Task: estimate the ML-r²SCAN result for K6MgBr6Cl2 in Fm-3m.
Answer: average electron effective mass 0.42 m_e

Task: estimate the ML-r²SCAN result for Zr(La2O4)(OH)2 in C2/c.
Answer: average electron effective mass 1.37 m_e

Q: What does ML-r²SCAN+rVV10 give for SbI2F6 in P-1?
A: The average electron effective mass is 4.9 m_e.

Task: estimate the ML-r²SCAN+rVV10 result for HfNb2O7 in P2_1/c.
Answer: average electron effective mass 1.54 m_e

Q: What does ML-r²SCAN+rVV10 give for CsSnBrF2 in P2_1/m?
A: The average electron effective mass is 0.80 m_e.

Task: estimate the ML-r²SCAN+U result for Lu6Ta2Bi2Se2O15 in P6_1.
Answer: average electron effective mass 1.29 m_e

Q: What does ML-r²SCAN give for ZnTa4O11 in P6_322?
A: The average electron effective mass is 2.45 m_e.

Q: What does ML-r²SCAN+U give for NiGeTeO6 in P4_2nm?
A: The average electron effective mass is 0.31 m_e.

Q: What does ML-r²SCAN+rVV10 give for Ni3P2Se8 in P-3m1?
A: The average electron effective mass is 0.61 m_e.

Task: estimate the ML-r²SCAN result for TlGeSbO6 in P4_2nm.
Answer: average electron effective mass 0.189 m_e

Q: What does ML-r²SCAN+rVV10 give for KLaHgI6 in P-31c?
A: The average electron effective mass is 1.05 m_e.

Task: estimate the ML-r²SCAN result for LaBi3O6 in P6/mmm.
Answer: average electron effective mass 0.59 m_e

Q: What does ML-r²SCAN+U give for LiCu2MoO6 in P2_1/c?
A: The average electron effective mass is 2.37 m_e.

Q: What does ML-r²SCAN give for Zr8O15H2 in Pmm2?
A: The average electron effective mass is 2.34 m_e.

Task: estimate the ML-r²SCAN result for Na4BiInO6 in C2.
Answer: average electron effective mass 0.44 m_e

Q: What does ML-r²SCAN+rVV10 give for Ba2MgSnS5 in Cmc2_1?
A: The average electron effective mass is 0.33 m_e.